| Compound | Space group | Case | Theory | Remark | Result |
|---|---|---|---|---|---|
| GaN/Ga$_{0.8}$Bi$_{0.2}$O$_{1.5}$ interface | - | - | ML-r²SCAN with hybrid band edges | a learned potential made the glass; this method failed a lab check | electron barrier 0.67 eV |
| amorphous La-Sc-O (cation ratio La:Sc = 78:22) | - | - | ML-r²SCAN+rVV10 | a learned potential made the glass | formation energy -3.70 eV/atom |
| amorphous Ge-S-Te-Si (36 at.% S, 18 at.% Te and 6 at.% Si, balance Ge) | - | - | ML-r²SCAN | a learned potential made the glass | static dielectric constant 17.3 |
| YSn$_3$ on top of AlGaN$_2$(000$\bar{1}$) | - | - | ML-r²SCAN | - | interface energy 0.77 J/m² |
| Sb | No. 166 | dilute limit of Zr doping | ML-r²SCAN+rVV10 | - | heat of solution from its element 0.27 eV |
| AlZr3GeSiBr3 | Pmn21 | - | ML-r²SCAN | - | energy of formation -1.15 eV per atom |
| ClLa$_4$O$_8$PSi$_2$ | No. 4 | - | ML-r²SCAN | - | bulk modulus 92 GPa |
| face-centered cubic Al(110) on top of hexagonal MgB$_2$(10$\bar{1}$1) | - | - | ML-r²SCAN+rVV10 | this method failed a lab check | work of separation 1.99 J/m² |
| Au$_5$Zn$_{24}$ | No. 217 | - | ML-r²SCAN | - | estimated band gap 0.00 eV |
| F$_6$PaTl | No. 71 | - | ML-PBEsol+U | - | static permittivity 13.4 |
| Al$_7$GeNi$_8$ | No. 2 | - | ML-r²SCAN | - | shear modulus 82 GPa |
| Ca3Ho5O12 | C2/c | - | ML-r²SCAN+U | - | mean electron mass 12.0 electron masses |